Learned estimates of DFT results for real and hypothetical materials (not simulated directly)

We ran ML-r2SCAN+rVV10 on amorphous Se73Ge13La9Ca5 oxide (remark: a learned potential made the glass) and found that its ΔE_form is -1.5 eV per atom.
When glassy Al₀.₇₃La₀.₂₇O₀.₆N₀.₆ is calculated with ML-r2SCAN+rVV10 (remark: a learned potential made the glass), the ΔE_form is -2.4 eV per atom.
When non-crystalline W₅₀Cu₃₉Ta₈Mo₃ (at.%) is calculated with ML-DFT (r2SCAN) (remark: a learned potential made the glass), the ΔE_form is 0.4 eV per atom.
When glassy (Y₂O₃)₀.₅₆₂(HfO₂)₀.₄₃₈ is calculated with ML-r2SCAN+rVV10 (remark: a learned potential made the glass), the ΔE_form is -3.8 eV per atom.